Q: What does ML-r2SCAN give for RaLa2TiCO8 (space group Imma)?
A: The hydrostatic pressure coefficient of the energy gap is 13 meV/GPa.

Task: estimate the ML-r2SCAN+rVV10 result for P4H3O6F3 (space group Pnma).
Answer: hydrostatic pressure coefficient of the energy gap -43 meV/GPa